ML-r2SCAN meta-GGA gives As₄Cd₂Co₃Ni₃ (space group Fm3̄m) an incompressibility of 138 GPa.
ML-r2SCAN meta-GGA gives Ni3SeO6 (space group R-3) (remark: without LO-TO splitting) a highest optical phonon frequency at Γ of 720 cm-1.